Machine-learning estimates, not calculations

Task: estimate the ML-estimated r2SCAN+rVV10 result for the interface between Pt₃Sn (111) and Ta-terminated tantalum nitride (0001) (ε-TaN structure) (remark: this method has passed no lab check, and failed one on pairs that react).
Answer: reversible work per unit area to separate the interface into two free surfaces 5.4 J/m2

Task: estimate the ML-estimated r2SCAN+rVV10 result for the Ti₂InN (0001)/Cu₂HgSiS₄ (010) interface (remark: this method failed a lab check: work of separation).
Answer: work per unit area to separate the interface into two free surfaces 3.2 J/m2

Task: estimate the ML-estimated r2SCAN+rVV10 result for the indium monosulfide (010)/magnesium scandium sulfide (110) interface.
Answer: work per unit area to separate the interface into two free surfaces 0.7 J/m2

Task: estimate the ML-estimated r2SCAN+rVV10 result for P6/mmm ScB2(0001) on P63/mmc ZrNi3(0001).
Answer: work per unit area to separate the interface into two free surfaces 5.8 J/m2